Surrogate-model predictions

When C2/m TaSb2(20-1) on Pm-3m VRh3(100) is calculated with ML-estimated r2SCAN+rVV10, the work of separation is 3.22 J/m².

We ran ML-estimated r2SCAN+rVV10 on the Nb4N5(001) (I4/m)/SiO2(001) (P41212) interface (remark: this method failed a lab check: work of separation) and found that its work of separation is 2.58 J/m².

When Ru(0001) on TaN-ended Ta2N(10−11) (ε-Fe2N structure) is calculated with ML-estimated r2SCAN+rVV10 (remark: this method has passed no lab check, and failed one on pairs that react), the work of separation is 3.67 J/m².

When Pmmn Cu3Sn(001) on Pnma ZrGe(010) is calculated with ML-estimated r2SCAN+rVV10, the work of separation is 2.02 J/m².

When the ErSb(100) (Fm-3m)/Cu3Sn(021) (Pmmn) interface is calculated with ML-estimated r2SCAN+rVV10, the work of separation is 1.42 J/m².

We ran ML-estimated r2SCAN+rVV10 on I-42d CuGaSe2(110) on I4mm BaSrTi2O6(100) [perovskite (110)] and found that its work of separation is 0.76 J/m².

When P63/mmc Pt2B(0001) on Pm-3m Ni3Si(100) is calculated with ML-estimated r2SCAN+rVV10, the work of separation is 4.48 J/m².

We ran ML-estimated r2SCAN+rVV10 on the NdMg2(110) (Fd-3m)/Ti5Si3(10-10) (P63/mcm) interface and found that its work of separation is 2.65 J/m².

When the Ba2TiSi2O8(100) (P4bm)/Na3P(10-10) (P63/mmc) interface is calculated with ML-estimated r2SCAN+rVV10, the work of separation is 0.96 J/m².

When the Mo2GaC(10-10) (P63/mmc)/Ba2ZnBi2(011) (Ibam) interface is calculated with ML-estimated r2SCAN+rVV10 (remark: this method failed a lab check: work of separation), the work of separation is 1.07 J/m².

We ran ML-estimated r2SCAN+rVV10 on the TiB(101) (Pnma)/ScSe(100) (Fm-3m) interface and found that its work of separation is 2.39 J/m².

We ran ML-estimated r2SCAN+rVV10 on the Bi2GeO5(100) (Cmc21)/K2Se3(010) (Cmc21) interface and found that its work of separation is 0.77 J/m².

When the Ru2Si(100) (Pnma)/MoC(11-20) (P-6m2) interface is calculated with ML-estimated r2SCAN+rVV10, the work of separation is 4.93 J/m².

When the Nb5Te4(110) (I4/m)/HfSe2(0001) (P-3m1) interface is calculated with ML-estimated r2SCAN+rVV10 (remark: this method failed a lab check: work of separation), the work of separation is 0.34 J/m².

When Im-3m W(100) on C2/m Al2O3(100) is calculated with ML-estimated r2SCAN+rVV10 (remark: this method failed a lab check: work of separation), the work of separation is 1.29 J/m².

We ran ML-estimated r2SCAN+rVV10 on the TaN(100) (Fm-3m)/PtAs2(100) (Pa-3) interface (remark: this method failed a lab check: work of separation) and found that its work of separation is 2.5 J/m².